Machine-learning estimates, not calculations

Q: What does estimated HSE06 give for interstitial Cr next to interstitial Cu in monoclinic HfO2 (space group P21/c) (remark: shallow levels aren't counted)?
A: The transition level above valence band (-1/-2) is 5.18 eV.

Task: estimate the surrogate HSE06 result for a C–Ag defect pair (C_{i}–Ag_{Ga}) in beta-Ga2O3 (space group C2/m, #12) (remark: shallow levels aren't counted).
Answer: transition level above valence band (+3/+2) 0.24 eV

Task: estimate the ML-estimated HSE06 result for Ba on Al's site next to Be on Al's site in wurtzite AlN (space group P63mc) (remark: shallow levels aren't counted).
Answer: transition level above valence band (+1/0) 0.9 eV

Q: What does ML-predicted HSE06 give for a F–Ag defect pair (F_{i}–Ag_{W}) in 2H-WSe2 (remark: shallow levels aren't counted)?
A: The transition level above valence band (-2/-3) is 1.36 eV.

Task: estimate the ML-estimated HSE06 result for a vacancy of N next to interstitial Li in wurtzite GaN (space group P63mc) (remark: shallow levels aren't counted).
Answer: transition level above valence band (+2/+1) 2.38 eV

Task: estimate the ML-predicted HSE06 result for a Cu–Se defect pair (Cu_{i}–Se_{O}) in alpha-Al2O3 (space group R-3c, #167) (remark: shallow levels aren't counted).
Answer: transition level above valence band (+3/+2) 1.13 eV

Task: estimate the ML-HSE06 result for a vacancy–As defect pair (v_{As}–As_{Ga}) in ZB GaAs (remark: shallow levels aren't counted).
Answer: transition level above valence band (+1/0) 0.9 eV

Task: estimate the ML-predicted HSE06 result for Na on W's site next to Ta on W's site in 2H-WS2 (space group P63/mmc) (remark: shallow levels aren't counted).
Answer: transition level above valence band (-1/-2) 0.46 eV